A fitted model's guesses (not first-principles results).

ML-r2SCAN+rVV10 predicts that amorphous Ga₁₀Ge₂₆Te₆₄ (remark: a learned potential made the glass) has a mean nearest-neighbour bond distance of 2.677 Å.

ML-r2SCAN+rVV10 gives amorphous Ge₁₈Sb₅₁Se₃₁ (remark: a learned potential made the glass) a mean nearest-neighbour bond distance of 2.698 Å.

ML-r2SCAN+rVV10 predicts that amorphous B₀.₈₅Pb₀.₁₅O₁.₄₂₅ (remark: a learned potential made the glass) has a mean nearest-neighbour bond distance of 1.714 Å.

ML-r2SCAN+rVV10 predicts that amorphous Sn78Ge14Al8 oxide (remark: a learned potential made the glass) has a mean nearest-neighbour bond distance of 2.023 Å.